These calculated values have been blurred a little, so none is exact

Task: estimate the approximate r²SCAN result for Ni_i migration in La2O3 (P-3m1) (hexagonal, charge state 0).
Answer: migration energy in the (0 0 1) plane 0.87 eV